Calculated results with some random noise added

Within approximate HSE06, a single O vacancy and an empty Zr lattice site side by side in zircon, ZrSiO4 is found to have a transition level for 0/-2 relative to the VBM of 2.17 eV.
Mg on Ti's site in anatase (TiO2) was studied in approximate HSE06 (remark: the host may rearrange around Mg_Ti(+2); the host may rearrange around Mg_Ti(+1)), where its transition level above valence band (+2/+1) equals 0.74 eV.
Within approximate HSE06, Hf occupying one Al site next to Si at a site normally held by Al in sapphire (Al2O3) is found to have a position of the +2/0 level above the VBM of 5.12 eV.
Si at a Hf site beside Ga replacing a Hf atom in HfZrO4 (space group Pc) (an ordered alloy) was studied in approximate HSE06 (remark: the host may rearrange around Ga_Hf–Si_Hf(+1); the host may rearrange around Ga_Hf–Si_Hf(+2)), where its ε(+2/+1) referenced to the valence band edge equals 0.47 eV.
Within approximate HSE06, Li on Al's site next to Li on Al's site in wurtzite AlN (remark: Li_Al–Li_Al can rearrange into a lower defect) is found to have a ε(-2/-3) referenced to the valence band edge of 2.15 eV.
La on the Hf site next to a Li_i interstitial in monoclinic HfO2 (space group P21/c) was studied in approximate HSE06, where its ε(+2/+1) referenced to the valence band edge equals -0.05 eV.
Fe on Ti's site next to a vacancy of O in tetragonal SrTiO3 (space group I4/mcm) was studied in approximate HSE06 (remark: sensitive to the host's soft mode; the perfect host can distort, which the reference lacks), where its thermodynamic charge transition level (+3/+2) from the valence band equals 0.52 eV.
Within approximate HSE06, a single N atom replacing O with Ga occupying one In site as its nearest neighbour in bixbyite In2O3 is found to have a (+2/+1) level measured from the valence band maximum of 2.25 eV.
Within approximate HSE06, a vacancy on the S sublattice and a single S vacancy side by side in molybdenite (MoS2) (space group P63/mmc) (remark: v_S–v_S(-3) has its parts in two layers) is found to have a -1/-3 level, VBM-referenced of 1.21 eV.
Within approximate HSE06, a single Se atom replacing P next to P substituting for In in zinc-blende InP is found to have a transition level above valence band (+2/+1) of 0.04 eV.
The nearest-neighbour configuration of the N-on-O substitution and the O vacancy in hexagonal La2O3 was studied in approximate HSE06 (remark: a level of N_O–v_O may be missing), where its ε(0/-1) referenced to the valence band edge equals 3.98 eV.
A V_Ge vacancy in quartz-type GeO2 was studied in approximate HSE06 (remark: v_Ge can rearrange into a lower defect), where its transition level above valence band (0/-2) equals 2.75 eV.
Within approximate HSE06, a sulfur atom occupying a carbon site paired with titanium replacing a silicon atom in 4H-SiC (space group P63mc) is found to have a transition level for +2/+1 relative to the VBM of 1.99 eV.
Li on the Zn sublattice as a nearest neighbour of N substituting for O in crystalline InGaZnO4, with Ga and Zn ordered in rows was studied in approximate HSE06, where its ε(+3/-1) − E_V equals 0.48 eV.
Ca on Ga's site next to Li on Ga's site in β-Ga2O3 was studied in approximate HSE06, where its -1/-2 level, VBM-referenced equals 2.39 eV.
The F_N-H_i pair in hexagonal GaN was studied in approximate HSE06, where its ε(+3/+1) above the valence band maximum equals 0.86 eV.
Bi on Si's site next to interstitial H in c-Si was studied in approximate HSE06 (remark: at or just beyond a band edge in HSE06), where its ε(+2/0) above the valence band maximum equals -0.25 eV.
The B_Ga-V_Ga complex in cubic GaAs was studied in approximate HSE06 (remark: B_Ga–v_Ga can rearrange into a lower defect), where its transition level above valence band (-2/-3) equals 0.51 eV.
Within approximate HSE06, the F_O-H_i complex in hafnon (HfSiO4) (remark: the host may rearrange around F_O–H_i(-2); some electrons of F_O–H_i(-4) may be the host's own) is found to have an energy of the -2/-4 transition above the valence band top of 7.44 eV.
Within approximate HSE06, the Be_B-Be_B pair in cubic BAs (space group F-43m) is found to have a 0/-1 ionization level above the VBM of -0.06 eV.
A Ge vacancy in germanium was studied in approximate HSE06, where its -1/-2 thermodynamic level (from VBM) equals 0.77 eV.
Te on As's site next to a vacancy of In in In0.5Ga0.5As, with In and Ga in alternate (001) planes (the real alloy is mostly random) was studied in approximate HSE06, where its E(0/-1) − E_VBM equals 0.52 eV.
Within approximate HSE06, Hf in place of one Si atom beside C substituting for O in α-quartz SiO2 (remark: C_O–Hf_Si(+4) can rearrange into a lower defect; C_O–Hf_Si(+4) has rearranged away from the named sites; C_O–Hf_Si(+4) may not be converged; C_O–Hf_Si(+3) has rearranged away from the named sites; C_O–Hf_Si(+3) may not be converged; the host may rearrange around C_O–Hf_Si(+3); the host may rearrange around C_O–Hf_Si(+4)) is found to have a ε(+4/+3) above the valence band maximum of 0.18 eV.
B occupying one Mg site immediately neighbouring Sc occupying one Mg site in rock-salt MgO was studied in approximate HSE06, where its 0/-1 level, VBM-referenced equals 6.17 eV.
Substitutional Si on the Zr site next to an interstitial H atom in monoclinic ZrO2 (space group P21/c) was studied in approximate HSE06, where its location of ε(+1/-1) above the valence band edge equals 3.69 eV.
Within approximate HSE06, the first-neighbour pair formed by the Sn_C substitutional defect and Sn at a site normally held by C in C (space group Fd-3m) (remark: Sn_C–Sn_C(+2) may not be converged; Sn_C–Sn_C(+1) may not be converged) is found to have a +2/+1 charge-state transition energy above the VBM of 1.4 eV.
One H atom in an interstitial position in the first coordination shell of a single N vacancy in orthorhombic Si2N2O was studied in approximate HSE06 (remark: v_N–H_i(0) can rearrange into a lower defect; v_N–H_i can rearrange into a lower defect), where its (0/-2) level measured from the valence band maximum equals 4.69 eV.
A complex of the La vacancy and a vacant O site in rhombohedral LaAlO3 (space group R-3c) was studied in approximate HSE06, where its transition level above valence band (-1/-2) equals 4.74 eV.